At the ML-HSE06 level, orthorhombic NaAgAl₂F₈ (space group Amm2, #38) shows a formation enthalpy of -3.18 eV/atom.
At the ML-r2SCAN+U level, monoclinic Ga₂V₃O₈ (space group C2/c, #15) shows a formation enthalpy of -2.38 eV/atom.